Output of a DFT surrogate for real and hypothetical materials (not simulated directly).

ML-DFT-r2SCAN run on Sr5Si3 on ZnTe(001) finished: interface energy per unit area = -1.4 J m-2
ML-DFT-r2SCAN run on HfGe2 on InGaP2(110) finished: interface energy per unit area = 0.4 J m-2
ML-DFT-r2SCAN run on LaIr5/6H-SiC(000-1) interface finished: interface energy per unit area = 0.0 J m-2
ML-DFT-r2SCAN run on Rh/BP(110) interface finished: interface energy per unit area = 0.1 J m-2
ML-DFT-r2SCAN run on ZrVSi/ZnO(0001) interface finished: interface energy per unit area = -2.8 J m-2
ML-DFT-r2SCAN run on CuAl2/O-terminated diamond(100) interface finished: interface energy per unit area = -4.5 J m-2
ML-DFT-r2SCAN run on ZrGa2 on AlGaAs2(001) finished: interface energy per unit area = 0.7 J m-2
ML-DFT-r2SCAN run on Nb3Os/CdZnTe2(110) interface finished: interface energy per unit area = 1.1 J m-2